Rough figures, taken from calculations and perturbed at random

With approximate HSE06, we obtain for Ge on Si's site next to interstitial Cl in diamond cubic Si (Fd-3m) a binding energy Eb for EF = Ev + Eg/2 (positive = bound) of -0.09 eV. Calculations on the P(Si)-F(C) complex in 4H-silicon carbide with approximate HSE06 yield a binding energy Eb for F(C)[+2] + P(Si)[+1] ⇌ (F(C)-P(Si))[+3] (positive = bound) of -0.52 eV. With approximate HSE06, we obtain for the V(O)-V(O) complex in monoclinic hafnium oxide a binding energy Eb for V(O)[−1] + V(O)[0] ⇌ (V(O)-V(O))[−1] (positive = bound) of 0.01 eV. Calculations on the H(i)-Hf(Al) complex in wurtzite aluminum nitride (P6_3mc) with approximate HSE06 yield a binding energy Eb for EF = Ev + Eg/2 (positive = bound) of -0.06 eV. With approximate HSE06, we obtain for Cl on S's site next to N on S's site in 2H-MoS2 (P63/mmc) a binding energy Eb for p-type limit, EF = Ev (positive = bound) of 0.35 eV. Calculations on the Li(Ga)-Be(Ga) complex in β-gallium oxide (C2/m) with approximate HSE06 yield a binding energy Eb for Be(Ga)[−1] + Li(Ga)[−2] ⇌ (Be(Ga)-Li(Ga))[−3] (positive = bound) of -0.8 eV. With approximate HSE06, we obtain for the V(Ga)-C(Ga) complex in wurtzite gallium nitride a binding energy Eb for C(Ga)[+1] + V(Ga)[−3] ⇌ (C(Ga)-V(Ga))[−2] (positive = bound) of 2.64 eV. Calculations on N on O's site next to Y on Zr's site in HfZrO4 (Pc) (an ordered alloy) with approximate HSE06 yield a binding energy Eb for N(O)[+1] + Y(Zr)[−1] ⇌ (N(O)-Y(Zr))[0] (positive = bound) of 0.3 eV. Calculations on the V(O)-C(O) complex in monoclinic zirconia (P2_1/c) with approximate HSE06 (remark: C_O–v_O(+6) may not be converged; the host may rearrange around C_O(+4)) yield a binding energy Eb for C(O)[+4] + V(O)[+2] ⇌ (C(O)-V(O))[+6] (positive = bound) of -0.6 eV.